At the ML-r2SCAN+U level, ZrSnGeO6 [P321, No. 150] shows an electron effective mass m* of 0.48 mₑ. According to ML-DFT-r2SCAN, the rubidium palladium fluoride RbPd2F5 [Pnma, No. 62] has an electron effective mass m* of 10.2 mₑ. According to ML-r2SCAN+U, La4Mn5MoO15 [P1] has an electron effective mass m* of 1.89 mₑ. At the ML-r2SCAN+rVV10 level, Sr13H18N2O5 [P4/m, No. 83] shows an electron effective mass m* of 1.29 mₑ. At the ML-DFT-r2SCAN level, MgGa2SnSe2S3 [P-42m] shows an electron effective mass m* of 0.36 mₑ. At the ML-r2SCAN+rVV10 level, ordered CaSn0.5Ge0.5Te2 [Cmmm, No. 65] shows an electron effective mass m* of 0.197 mₑ. According to ML-r2SCAN+rVV10, Ba3GeTe4 [Pmn21, No. 31] has an electron effective mass m* of 0.50 mₑ. According to ML-r2SCAN+rVV10, ordered Sn0.5Ge1.5PtF6 [Pm, No. 6] has an electron effective mass m* of 2.06 mₑ. According to ML-DFT-r2SCAN, the sodium silver bismuth oxide Na4AgBiO6 [C2, No. 5] has an electron effective mass m* of 2.75 mₑ. At the ML-DFT-r2SCAN level, the cesium sodium iridium fluoride CsNaIrF6 [P312, No. 149] shows an electron effective mass m* of 31 mₑ. According to ML-HSE06 with spin-orbit coupling where it matters, over all directions, the gallium aluminum phosphide Ga2AlP3 [Imm2, No. 44] has an electron effective mass m* of 0.36 mₑ. According to ML-DFT-r2SCAN, Ba5Ti2Po3Te5O30 [Pmma, No. 51] has an electron effective mass m* of 0.91 mₑ. According to ML-r2SCAN+rVV10, Sr2Sn(S4)(OH)6·6H2O [P-1, No. 2] has an electron effective mass m* of 0.81 mₑ. According to ML-r2SCAN+rVV10, Ni9H15W3S7F3 [Cmcm] has an electron effective mass m* of 3.1 mₑ. According to ML-r2SCAN+U, PbBaNiO4 [Imma] has an electron effective mass m* of 0.39 mₑ. At the ML-r2SCAN+U level, MnSO3 (manganese sulfite) [P21/c, No. 14] shows an electron effective mass m* of 7.9 mₑ.